crystal & theory & free energy of segregation to grain boundaries [eV] \\
\hline
S-doped Ni at 450 K & ML-r2SCAN & -1.27 \\